# Output of a DFT surrogate for known or invented materials (not first-principles results)

orthorhombic Mg₂ZrGeN₄ in No. 31 was studied in ML-r2SCAN meta-GGA, where its Fröhlich polaron constant α of conduction electrons equals 0.98. Within ML-r2SCAN meta-GGA, monoclinic CsPF₄ in No. 4 is found to have a Fröhlich polaron constant α of conduction electrons of 11.8. Ba2TeS5 in Cm was studied in ML-r2SCAN+rVV10 and r2SCAN, where its Fröhlich polaron constant α of conduction electrons equals 1.32. Within ML-r2SCAN+rVV10 and r2SCAN, ThMo6Se3S5 in R3 is found to have a Fröhlich polaron constant α of conduction electrons of 0.48. Within ML-r2SCAN+rVV10 and r2SCAN, orthorhombic In₄Ga₂Sb₃As₃ in No. 35 is found to have a Fröhlich polaron constant α of conduction electrons of 0.043. monoclinic Au₂(Mo₂O₅)(MoO₃)₂ in No. 15 was studied in ML-r2SCAN meta-GGA, where its Fröhlich polaron constant α of conduction electrons equals 2.04. Within ML-r2SCAN meta-GGA, orthorhombic gallium indium nitride GaIn₂N₃ in No. 29 is found to have a Fröhlich polaron constant α of conduction electrons of 0.219. Within ML-r2SCAN meta-GGA, monoclinic AgCd(SO₄)F in No. 15 is found to have a Fröhlich polaron constant α of conduction electrons of 3.24. AgCdVO4 in P-1 was studied in ML-r2SCAN meta-GGA, where its Fröhlich polaron constant α of conduction electrons equals 3.15. Within ML-r2SCAN meta-GGA, triclinic SbMg₂ScO₆ in No. 1 is found to have a Fröhlich polaron constant α of conduction electrons of 1.83. orthorhombic yttrium aluminum nitride YAl₃N₄ in No. 58 was studied in ML-r2SCAN meta-GGA, where its Fröhlich polaron constant α of conduction electrons equals 1.01. rhombohedral cesium cadmium bromide Cs₄CdBr₆ in No. 167 was studied in ML-r2SCAN+rVV10 and r2SCAN, where its Fröhlich polaron constant α of conduction electrons equals 3.61. Within ML-r2SCAN+rVV10 and r2SCAN, orthorhombic strontium bismuth titanium telluride Sr₂BiTiTe₅ in No. 36 is found to have a Fröhlich polaron constant α of conduction electrons of 1.68. trigonal LaGeBi₃S₈ in No. 164 was studied in ML-r2SCAN+rVV10 and r2SCAN, where its Fröhlich polaron constant α of conduction electrons equals 1.26. rhombohedral thallium lanthanum sulfide TlLaS₂ in No. 166 was studied in ML-r2SCAN+rVV10 and r2SCAN, where its Fröhlich polaron constant α of conduction electrons equals 2.93. Within ML-r2SCAN meta-GGA, cubic copper titanium tungsten sulfide Cu₆TiWS₈ in No. 216 is found to have a Fröhlich polaron constant α of conduction electrons of 0.197. Within ML-r2SCAN meta-GGA, monoclinic potassium samarium platinum oxide KSmPtO₃ in No. 12 is found to have a Fröhlich polaron constant α of conduction electrons of 2.32. Within ML-r2SCAN meta-GGA, monoclinic calcium tellurite in No. 14 is found to have a Fröhlich polaron constant α of conduction electrons of 4.1. trigonal sodium copper selenide NaCu₃Se₂ in No. 164 was studied in ML-r2SCAN+rVV10 and r2SCAN, where its Fröhlich polaron constant α of conduction electrons equals 0.80. Within ML-r2SCAN meta-GGA, monoclinic SrHfSi₂O₇ in No. 14 is found to have a Fröhlich polaron constant α of conduction electrons of 2.65. Within ML-r2SCAN meta-GGA, cubic ordered Hf₀.₇₅Ti₀.₂₅O₂ in No. 215 is found to have a Fröhlich polaron constant α of conduction electrons of 5.1. monoclinic strontium bismuth oxide SrBi₂O₄ in No. 12 was studied in ML-r2SCAN+rVV10 and r2SCAN, where its Fröhlich polaron constant α of conduction electrons equals 2.30. monoclinic dysprosium holmium sulfide DyHo₃S₆ in No. 11 was studied in ML-r2SCAN meta-GGA, where its Fröhlich polaron constant α of conduction electrons equals 1.54. Within ML-r2SCAN meta-GGA, rhombohedral AcGa(BO₃)₂ in No. 148 is found to have a Fröhlich polaron constant α of conduction electrons of 2.95.